Q: What does ML-r²SCAN+rVV10 give for amorphous Ta81Hf19 oxide (remark: a learned potential made the glass)?
A: The Young's modulus is 99 GPa.

Q: What does ML-HSE06 give for LiHfIrSn in Pnma, #62?
A: The predicted band gap is 1.45 eV.

Q: What does ML-r2SCAN give for the TiIr3–InGaAs2(001) interface?
A: The interface energy is 0.95 J/m².

Task: estimate the ML-r2SCAN result for the Ta5Sb4–AlGaN2(0001) interface.
Answer: interface energy 1.37 J/m²

Task: estimate the ML-r2SCAN result for the (150) facet of Zr6NbN8 in Cmmm, #65.
Answer: work function 2.33 eV

Task: estimate the ML-r2SCAN result for Zr3Ru/HfSiO4, with 7 interfacial O atoms per nm² (remark: a learned potential made the glass; this method failed a lab check).
Answer: effective work function 3.87 eV

Task: estimate the ML-r2SCAN result for LiInGe2O6 in C2/c, #15.
Answer: formation energy -1.93 eV per atom

Q: What does ML-r2SCAN give for Sr2MgAl4Zn2Se3O17 in Pmm2, #25?
A: The hole mass is 4.2 m_e.

Q: What does ML-r²SCAN+rVV10 with HSE06 band edges give for F-43m InP(110) on P6_3/mmc MoTe2(0001), lattice match 2?
A: The valence offset (film less substrate) is -0.29 eV.

Q: What does ML-r2SCAN give for Ti3VMn8 in P4/nmm, #129?
A: The shear modulus is 78 GPa.

Task: estimate the ML-r²SCAN+U and HSE06 result for ZnNiPdF6 in P-31c, #163.
Answer: electronic permittivity 2.67

Q: What does ML-r2SCAN give for ZrPd6Au2 in P4_2/mnm, #136?
A: The bulk modulus is 177 GPa.

Task: estimate the ML-PBEsol result for the (100) facet of Cd2BeO3 in P2_13, #198.
Answer: ionization energy 5.61 eV

Q: What does ML-r²SCAN+rVV10 give for Nd3NbAg3Se2BrCl13 in P1, #1?
A: The electron effective mass is 11.1 electron masses.

Task: estimate the ML-HSE06+SOC result for CdS0.8125Se0.1875/In0.6875Al0.0625Ga0.25As on GaSb(001) (remark: this method failed a lab check).
Answer: hole barrier from the first layer into the second -1.12 eV

Q: What does ML-r2SCAN give for the Ti2AlN–AlN(000-1) interface?
A: The interface energy is -0.33 J/m².